Calculated results with some random noise added

Within approximate HSE06, La_Hf–Mg_Hf in m-hafnium dioxide (remark: the host may rearrange around La_Hf–Mg_Hf(-1)) is found to have an ε(-/3-) − E_v of 2.38 eV.